Throughout this document, values are a machine-learned model's estimates of what the named functional would produce, not calculations or measurements. Some random noise has been added.

Modelling the RuAl (110)/fluorite-structured CaF2 (110) stack with 6.0e14 B atoms per square centimetre between the layers (remark: not checked against measurements) with estimated r2SCAN meta-GGA, one finds that the relaxed film-substrate work of separation is 0.67 J/m2.
Here the relaxed adhesion energy (work per area to split the interface, minimized over which surface keeps the impurity) for the Ir (001)/rock salt-structured NaF (001) stack with S at a dose of 8.5e14 cm^-2 between the layers (remark: not checked against measurements) is given by estimated r2SCAN meta-GGA as 0.0 J/m2.
Method: estimated r²SCAN+rVV10; property: relaxed film-substrate work of separation; structure: TiN (001) on TiO2-terminated cubic perovskite-structured SrTiO3 (001) with Cl at 0.12 monolayer coverage trapped beneath the film (remark: this method failed a lab check: a work of adhesion's change between two substrates); value: about 0.85 J/m2.
The estimated r²SCAN+rVV10 result for the relaxed work of separation (cost per unit area of detaching the film, with the impurity on the more favourable face) of a film of TiAl (101) on HfO2 (101) (tetragonal zirconia type) with F at an areal density of 5.6 nm^-2 at the interface (remark: this method failed a lab check: a work of adhesion's change between two substrates) is 1.3 J/m2.
Modelling the Ta (110)/HfO2 (001) (tetragonal zirconia type) interface with F at an areal density of 10.5 nm^-2 (remark: not checked against measurements) with estimated r2SCAN meta-GGA, one finds that the relaxed work of separation (impurity left on the energetically preferred surface) is 0.6 J/m2.
Using estimated r²SCAN+rVV10, we find that the separation energy per unit area (after relaxation, impurity kept on the side that minimizes the energy) for the Ag (111)-on-Ca-terminated orthorhombic perovskite-structured CaTiO3 (010) interface carrying 2.6 H atoms per square nanometre (remark: this method failed a lab check: a work of adhesion's change between two substrates) is 0.87 J/m2.
Next is K (110) bonded to TiAl-terminated antiperovskite-structured Ti3AlC (001) with 7.2 O atoms per square nanometre in between (remark: this method has passed no lab check, and failed one on pairs that react), where estimated r²SCAN+rVV10 puts the relaxed separation energy per unit area at about 0.8 J/m2.
For reference, the estimated r²SCAN+rVV10 relaxed separation work (lower of the values for leaving the impurity on the film or on the substrate) for the Os (0001)/W-terminated tungsten carbide-structured WC (0001) junction incorporating an amount of O equivalent to 1/4 ML (remark: this method has passed no lab check, and failed one on pairs that react) is 3.8 J/m2.
Turning to Au (111) on rock salt-structured KCl (001) with 3.4e14 B atoms per square centimetre trapped beneath the film (remark: not checked against measurements), the estimated r2SCAN meta-GGA relaxed separation energy per unit area amounts to 0.1 J/m2.
The estimated r2SCAN meta-GGA prediction for the work of adhesion (energy per area to part the interface into relaxed surfaces, leaving the impurity where the energy is lower) of the Pd (001)/tugarinovite-structured MoO2 (100) junction incorporating F at 2/3 monolayer coverage (remark: not checked against measurements) is 0.51 J/m2.
Estimated r²SCAN+rVV10 relaxed work of adhesion for Ru (0001) deposited over C at 0.43 monolayer coverage on O-terminated delafossite-structured PdCoO2 (0001) (remark: this method has passed no lab check, and failed one on pairs that react): 3.4 J/m2.
